Surrogate-model predictions

Compound & Space group & System & Theory & Remark & Result \\
\hline
zinc-blende InP & - & Ga_P-Se_P complex & estimated HSE06 & - & fixed-charge binding energy (q = +2) -0.09 eV \\
α-quartz SiO2 & - & O vacancy paired with a F_i interstitial & ML-HSE06 & - & binding energy associated with v_O(0) + F_i(-1) → v_O–F_i(-1) 0.49 eV \\
α-Al2O3 & - & complex of P substituting for Al and W substituting for Al & surrogate HSE06 & - & equilibrium binding energy at mid-gap -0.45 eV \\
litharge-type SnO & - & As atom occupying a Sn site next to a Zn_Sn substitution & ML-predicted HSE06 & - & binding energy at E_F = the conduction band's bottom 0.35 eV \\
bixbyite Sc2O3 & - & F on interstitial sites in charge state -1 & estimated r2SCAN & - & activation energy for migration 1.7 eV \\
InGaZnO4 & P2/m & Na on In's site next to Nb on In's site, an ordered alloy & ML-HSE06 & shallow levels aren't counted & +1/0 thermodynamic level (from VBM) 0.34 eV \\
HfZrO4 & Pc & Fe on Hf's site next to a vacancy of O, an ordered alloy & estimated HSE06 & shallow levels aren't counted & -3/-4 level below the conduction band minimum 0.22 eV \\
HfSiO4 & I41/amd & complex of Cl on the O site and an Y atom occupying a Hf site & ML-estimated HSE06 & - & charge-conserving binding energy for Cl_O(-1) + Y_Hf(-1) → Cl_O–Y_Hf(-2) -0.17 eV \\
β-Ga2O3 & - & Re on the Ga site next to substitutional Ta on the Ga sublattice & ML-predicted HSE06 & shallow levels aren't counted & position of the +3/+2 level above the VBM 2.69 eV \\
monoclinic HfO2 & - & Ag_Hf-S_O complex & ML-predicted HSE06 & - & binding energy (positive if they attract) (Ag_Hf(-3) + S_O(+2) → Ag_Hf–S_O(-1)) 2.84 eV \\
4H-SiC & - & complex of a single C vacancy and F at an interstitial site at nearest-neighbour separation & ML-HSE06 & - & stabilization energy of the pair in v_C(+2) + F_i(+1) → v_C–F_i(+3) 1.88 eV \\
wurtzite GaN & P63mc & Si occupying one Ga site and interstitial Ni on neighbouring sites & surrogate HSE06 & - & binding energy (positive if they attract) (Si_Ga(+1) + Ni_i(+1) → Si_Ga–Ni_i(+2)) -0.6 eV \\
orthorhombic YF3 & - & Au on interstitial sites [+1] & estimated HSE06 & - & migration barrier 1.28 eV \\
BN & F-43m & Ca_B-Sc_B complex & ML-HSE06 & - & pair binding energy at total charge +1 0.91 eV \\
rutile TiO2 & P42/mnm & Y substituting for Ti as a nearest neighbour of the Re_Ti substitutional defect & ML-predicted HSE06 & shallow levels aren't counted & distance of the 0/-1 level below the conduction band 0.47 eV \\
c-Si & - & one Pd atom in place of a host Si atom and Sn occupying one Si site side by side & ML-HSE06 & shallow levels aren't counted & +2/+1 level relative to the VBM 0.05 eV \\
beta-Si3N4 & - & bromine replacing a nitrogen atom next to rhenium at a silicon site & surrogate HSE06 & - & defect-pair binding energy for Br_N(+1) + Re_Si(0) → Br_N–Re_Si(+1) 1.92 eV \\
α-quartz GeO2 & P3121 & substitutional Y on the Ge site with a single Ca atom replacing Ge as its nearest neighbour & surrogate HSE06 & shallow levels aren't counted & -1/-2 level relative to the VBM 3.4 eV \\
bulk 2H-MoS2 & - & Sc on Mo's site next to Zn on Mo's site & estimated HSE06 & - & binding energy (attraction positive) for Sc_Mo(-1) + Zn_Mo(-1) → Sc_Mo–Zn_Mo(-2) 0.31 eV \\
rutile SnO2 & - & 1NN complex of the Te-on-O substitution with the Ti_Sn substitutional defect & ML-estimated HSE06 & shallow levels aren't counted & ε(+4/+2) above the valence band maximum 0.8 eV \\
bixbyite In2O3 & - & W on In's site next to interstitial Cu & surrogate HSE06 & - & binding energy for all-neutral constituents -0.13 eV \\
wurtzite AlN & - & B at an Al site paired with W at an Al site & surrogate HSE06 & - & reaction energy gain for B_Al(0) + W_Al(+2) → B_Al–W_Al(+2) 0.34 eV \\
baddeleyite (ZrO2) & - & Cu on the Zr sublattice paired with an interstitial Fe atom at nearest-neighbour distance & surrogate HSE06 & - & complex binding energy with E_F at the host's own trapped hole's level 0.69 eV \\
diamond & - & S on the C site paired with a C vacancy with charge -1 & ML-predicted r2SCAN & - & migration barrier 7.28 eV \\
bulk 2H-WS2 & - & Ge atom at an interstitial site in the +2 charge state & estimated r2SCAN & - & long-range migration barrier 1.27 eV \\
cuprite (Cu2O) & - & Li interstitial and the V_O defect on neighbouring sites & ML-estimated HSE06 & shallow levels aren't counted & transition level above valence band (+1/0) 1.74 eV \\
zinc-blende CdTe & F-43m & Be on the Cd site paired with In substituting for Cd & ML-HSE06 & - & binding energy of the neutral pair 0.07 eV \\
Y3Al5O12 & Ia-3d & C migration by the vacancy mechanism, garnet, on O's site, paired with a vacancy of O, charge +2 & estimated r2SCAN & - & kinetic barrier to long-range diffusion 1.81 eV \\
zircon (ZrSiO4) & - & Cl_O-V_Zr complex & surrogate HSE06 & shallow levels aren't counted & transition level above valence band (-1/-3) 2.09 eV \\